bilayer of Nb3TiSe6 by ML-r2SCAN+rVV10 (remark: this method failed a lab check) → W_sep 0.38 J m-2
bilayer of FeOCl by ML-r2SCAN+rVV10 (remark: this method failed a lab check) → W_sep 0.22 J m-2
bilayer of LaI2 by ML-r2SCAN+rVV10 (remark: this method failed a lab check) → W_sep 0.21 J m-2
bilayer of MgSc2Se4 by ML-r2SCAN+rVV10 (remark: this method failed a lab check) → W_sep 0.30 J m-2
bilayer of LiSbO2 by ML-r2SCAN+rVV10 (remark: this method failed a lab check) → W_sep 0.28 J m-2
bilayer of SrY2O4 by ML-r2SCAN+rVV10 (remark: this method failed a lab check) → W_sep 0.39 J m-2
1T-Nb2CS2 homobilayer by ML-r2SCAN+rVV10 (remark: this method failed a lab check) → W_sep 0.39 J m-2
bilayer of Nb3AsI7 by ML-r2SCAN+rVV10 (remark: this method failed a lab check) → W_sep 0.26 J m-2
double-layer N (group no. 64) by ML-r2SCAN+rVV10 (remark: this method failed a lab check) → W_sep 0.27 J m-2
bilayer of FeF3 by ML-r2SCAN+rVV10 (remark: this method failed a lab check) → W_sep 0.35 J m-2
bilayer MnW2Te2S2 by ML-r2SCAN+rVV10 (remark: this method failed a lab check) → W_sep 0.35 J m-2
bilayer of ZrTeS by ML-r2SCAN+rVV10 (remark: this method failed a lab check) → W_sep 0.28 J m-2
bilayer of VOI2 by ML-r2SCAN+rVV10 (remark: this method failed a lab check) → W_sep 0.26 J m-2
bilayer of CrOI by ML-r2SCAN+rVV10 (remark: this method failed a lab check) → W_sep 0.27 J m-2
bilayer of LaTe2 by ML-r2SCAN+rVV10 (remark: this method failed a lab check) → W_sep 0.36 J m-2
bilayer of MnSb2F12 by ML-r2SCAN+rVV10 (remark: this method failed a lab check) → W_sep 0.28 J m-2
bilayer of As4Te3Se3 by ML-r2SCAN+rVV10 (remark: this method failed a lab check) → W_sep 0.33 J m-2
bilayer of MgAl2Se4 by ML-r2SCAN+rVV10 (remark: this method failed a lab check) → W_sep 0.23 J m-2
bilayer ZrMnSe4 by ML-r2SCAN+rVV10 (remark: this method failed a lab check) → W_sep 0.32 J m-2
bilayer of Ta2PtSe6 by ML-r2SCAN+rVV10 (remark: this method failed a lab check) → W_sep 0.34 J m-2
bilayer MnGa2S4 by ML-r2SCAN+rVV10 (remark: this method failed a lab check) → W_sep 0.30 J m-2
bilayer of NiF2 by ML-r2SCAN+rVV10 (remark: this method failed a lab check) → W_sep 0.32 J m-2
bilayer MoO2F2 by ML-r2SCAN+rVV10 (remark: this method failed a lab check) → W_sep 0.30 J m-2
bilayer of Sb2PtS6 by ML-r2SCAN+rVV10 (remark: this method failed a lab check) → W_sep 0.30 J m-2
bilayer of MnBr2 by ML-r2SCAN+rVV10 (remark: this method failed a lab check) → W_sep 0.20 J m-2
bilayer of Ta2S by ML-r2SCAN+rVV10 (remark: this method failed a lab check) → W_sep 0.62 J m-2
bilayer of LuSCl by ML-r2SCAN+rVV10 (remark: this method failed a lab check) → W_sep 0.22 J m-2
bilayer of NbFe2I2 by ML-r2SCAN+rVV10 (remark: this method failed a lab check) → W_sep 0.31 J m-2
bilayer TaOBr2 by ML-r2SCAN+rVV10 (remark: this method failed a lab check) → W_sep 0.23 J m-2
bilayer of Ta3IrSe8 by ML-r2SCAN+rVV10 (remark: this method failed a lab check) → W_sep 0.34 J m-2
bilayer of MgIn2Se4 by ML-r2SCAN+rVV10 (remark: this method failed a lab check) → W_sep 0.26 J m-2
bilayer of Hf2PTe2 by ML-r2SCAN+rVV10 (remark: this method failed a lab check) → W_sep 0.36 J m-2